Surrogate-model predictions

monoclinic HfO2 [P21/c], extra K atom between lattice sites paired with a single Sn atom replacing Hf at nearest-neighbour distance | ML-estimated HSE06 (remark: shallow levels aren't counted) | ε(+1/-1) − E_V: 4.25 eV
diamond cubic Si [Fd-3m], 1NN complex of interstitial H with one P atom in place of a host Si atom | ML-estimated HSE06 (remark: shallow levels aren't counted) | +2/0 thermodynamic level (from VBM): 0.08 eV
tetragonal GeO2, nearest-neighbor pair of a H atom at an interstitial site and Ag at a Ge site | ML-HSE06 (remark: shallow levels aren't counted) | thermodynamic 0/-1 level above the valence band: 1.16 eV
h-BN [P63/mmc], O_N-Li_i complex | ML-predicted HSE06 (remark: shallow levels aren't counted) | transition level for +2/+1 relative to the VBM: 2.46 eV
zinc-blende GaP [F-43m], complex of a Li atom at an interstitial site and a Ni interstitial | ML-estimated HSE06 (remark: shallow levels aren't counted) | position of the +2/+1 level above the VBM: 0.13 eV
alpha-Al2O3 [R-3c], beryllium in place of one aluminum atom next to a lanthanum atom occupying an aluminum site | estimated HSE06 (remark: shallow levels aren't counted) | (+1/0) level measured from the valence band maximum: 1.2 eV
hafnon, HfSiO4, Si on Hf's site next to Ta on Hf's site | ML-HSE06 (remark: shallow levels aren't counted) | transition level above valence band (-1/-2): 5.52 eV
MgO [Fm-3m], single Na interstitial as a nearest neighbour of C on the O sublattice | surrogate HSE06 (remark: shallow levels aren't counted) | (0/-1) level measured from the valence band maximum: 3.88 eV
bulk 2H-MoS2, As at a site normally held by Mo in the first coordination shell of the Ti-on-Mo substitution | surrogate HSE06 (remark: shallow levels aren't counted) | ε(-2/-3) − E_V: 1.22 eV
romarchite (SnO), Fe_Sn-Ga_Sn complex | estimated HSE06 (remark: shallow levels aren't counted) | ε(0/-1) above the valence band maximum: 0.59 eV
wurtzite BeO, complex of substitutional P on the Be sublattice and a H atom at an interstitial site | surrogate HSE06 (remark: shallow levels aren't counted) | thermodynamic charge transition level (-2/-4) from the valence band: 8.77 eV
wurtzite GaN, complex of an extra O atom between lattice sites and the In-on-Ga substitution at nearest-neighbour separation | surrogate HSE06 (remark: shallow levels aren't counted) | thermodynamic +1/0 level above the valence band: 0.38 eV
rhombohedral LaAlO3, Br at an O site next to a Nb atom occupying a La site | estimated HSE06 (remark: shallow levels aren't counted) | +1/0 thermodynamic level (from VBM): 4.75 eV
wurtzite AlN, Ag_Al-V_Al complex | surrogate HSE06 (remark: shallow levels aren't counted) | E(-1/-2) − E_VBM: 2.42 eV
beta-Ga2O3 [C2/m], nearest-neighbour configuration of As occupying one Ga site and the Zn-on-Ga substitution | surrogate HSE06 (remark: shallow levels aren't counted) | E(+2/+1) − E_VBM: 0.32 eV
tetragonal SrTiO3 [I4/mcm], substitutional P on the Sr site and a single Zr atom replacing Sr side by side | surrogate HSE06 (remark: shallow levels aren't counted) | transition level above valence band (0/-1): 3.34 eV